Estimated by a model fitted to DFT

| Compound | Theory | Remark | Interfacial work of separation [J m-2] |
|---|---|---|---|
| film of La(0001) (P63/mmc) on LaSeF(0001) (P63/mmc) | ML-predicted r2SCAN+rVV10 | this method failed a lab check: work of separation | 1.32 |
| R-3m SrSn2As2(0001) on P63/mmc AuSn(10-10) | ML-predicted r2SCAN+rVV10 | - | 0.71 |
| film of MoO2(001) (P42/mnm) on CdAs2O6(10-10) (P-31m) | ML-predicted r2SCAN+rVV10 | this method failed a lab check: work of separation | 3.05 |
| Fm-3m RbH(110) on Fd-3m ZnRh2O4(110) | ML-predicted r2SCAN+rVV10 | - | 1.99 |
| film of V6Si5(011) (Ibam) on TiO2(110) (P42/mnm) | ML-predicted r2SCAN+rVV10 | this method failed a lab check: work of separation | 1.57 |
| film of Cu3Au(100) (Pm-3m) on Hf2Ge(101) (I4/mcm) | ML-predicted r2SCAN+rVV10 | - | 3.47 |
| film of Tb(10-10) (P63/mmc) on ScAs(100) (Fm-3m) | ML-predicted r2SCAN+rVV10 | - | 1.98 |
| P3121 BeF2(10-10) on I41/amd ZrSiO4(110) | ML-predicted r2SCAN+rVV10 | - | 1.66 |
| Co(0001) coating on caesium chloride-type RuSi(110) | ML-predicted r2SCAN+rVV10 | this method has passed no lab check, and failed one on pairs that react | 3.82 |
| I4122 CdAs2(100) on P21 Te2O5(10-1) | ML-predicted r2SCAN+rVV10 | - | 1.27 |
| I-42d ZnGeAs2(110) on Fm-3m Rb2O(110) | ML-predicted r2SCAN+rVV10 | - | 1.21 |
| film of Ag2SiO3(011) (P212121) on GaN(110) (F-43m) | ML-predicted r2SCAN+rVV10 | - | 1.89 |
| CuPd(110) coating on orthorhombic perovskite-type LaGaO3(100) | ML-predicted r2SCAN+rVV10 | this method failed a lab check: a work of adhesion's change between two substrates | 1.45 |
| film of Rh2P(111) (Fm-3m) on LaSb(100) (Fm-3m) | ML-predicted r2SCAN+rVV10 | - | 1.87 |
| I4/mmm TiGa3(101) on P63/mmc Zr(10-11) | ML-predicted r2SCAN+rVV10 | - | 3.35 |
| film of TaSe3(10-2) (P21/m) on Cu(100) (Fm-3m) | ML-predicted r2SCAN+rVV10 | - | 1.42 |
| film of SrRuO3(010) (Pnma) on CoB(210) (Pnma) | ML-predicted r2SCAN+rVV10 | - | 2.54 |
| Sc(0001) coating on antifluorite-type Na2O(111) | ML-predicted r2SCAN+rVV10 | this method failed a lab check: a work of adhesion's change between two substrates | 0.6 |
| film of YSi2(10-11) (P6/mmm) on LaNbO4(22-1) (C2/c) | ML-predicted r2SCAN+rVV10 | this method failed a lab check: work of separation | 0.98 |
| film of Hf3Al3C5(0001) (P63/mmc) on PbI2(0001) (P63mc) | ML-predicted r2SCAN+rVV10 | this method failed a lab check: work of separation | 0.61 |
| film of Xe(100) (Fm-3m) on KMgH3(110) (Pm-3m) | ML-predicted r2SCAN+rVV10 | - | 0.17 |
| film of RbLuSe2(11-20) (R-3m) on Cu2S(102) (P43212) | ML-predicted r2SCAN+rVV10 | - | 0.7 |
| film of YMg(100) (Pm-3m) on MoTe2(001) (P21/m) | ML-predicted r2SCAN+rVV10 | - | 1.75 |
| film of ZrPtGe(001) (Pnma) on Sn(110) (I41/amd) | ML-predicted r2SCAN+rVV10 | - | 2.23 |
| film of Ti5Se4(100) (I4/m) on AlAs(110) (F-43m) | ML-predicted r2SCAN+rVV10 | this method failed a lab check: work of separation | 0.39 |
| I4/mmm HfH2(101) on Fm-3m LaTe(100) | ML-predicted r2SCAN+rVV10 | - | 1.02 |
| film of YIr2(111) (Fd-3m) on GaF3(01-12) (R-3c) | ML-predicted r2SCAN+rVV10 | this method failed a lab check: work of separation | 2.41 |
| film of LaSn3(100) (Pm-3m) on Pt(111) (Fm-3m) | ML-predicted r2SCAN+rVV10 | - | 3.48 |
| film of Ti3B4(001) (Immm) on Si3N4(10-10) (P31c) | ML-predicted r2SCAN+rVV10 | this method failed a lab check: work of separation | 3.29 |
| P63/mmc TaS2(0001) on P3121 GaPO4(10-10) | ML-predicted r2SCAN+rVV10 | this method failed a lab check: work of separation | 0.14 |
| Pnnm CuSe2(101) on Pnma NiSi(111) | ML-predicted r2SCAN+rVV10 | - | 1.75 |
| P63/mmc ZrNi3(10-10) on Pmmn Cu3Al(001) | ML-predicted r2SCAN+rVV10 | - | 4.29 |